Estimates, from a fitted model

For each compound: ML-estimated C11 [GPa]; ML-estimated Debye temperature θ_D [kelvins]
Fe0.42Cu0.58 = 176, 356
K5V4O14 = 52, 293
PtZnHo = 157, 220
Mg0.9Cu0.1O (#225) = 278, 820
Lu0.5Nd0.5 = 69, 167
PrMo2V = 186, 243
Mo3N4 = 495, 625
GaAs0.5P0.5O4 = 64, 365
ZrRu0.376C0.564 = 330, 431
Ca0.081Gd0.05Mg0.069Al1.9Fe2.875Si3O12 = 304, 712
Dy1.03Mg3.97Co = 91, 319
Mn3Co2(FO4)3 = 83, 362
DyIn2CRu2 (#139) = 239, 283
Nb0.51Mn0.49 = 288, 432